Estimated by a model fitted to DFT

Within ML-HSE06, La on Al's site next to Y on Al's site in wurtzite AlN is found to have a stabilization energy of the pair in La_Al(0) + Y_Al(0) + e⁻ → La_Al–Y_Al(-1) of -0.01 eV.

The Hf_Sc-Mg_Sc pair in bixbyite Sc2O3 was studied in estimated HSE06, where its binding energy for all-neutral constituents equals 4.9 eV.

Al occupying one B site in the first coordination shell of an extra Cl atom between lattice sites in zinc-blende BAs was studied in ML-estimated HSE06, where its defect-pair binding energy for Al_B(0) + Cl_i(0) → Al_B–Cl_i(0) equals 0.36 eV.

Within surrogate HSE06, the Mn_Zn-Y_Zn pair in InGaZnO4 [P2/m] (an ordered alloy) is found to have a Fermi-level-dependent binding energy at the conduction band's bottom of 0.1 eV.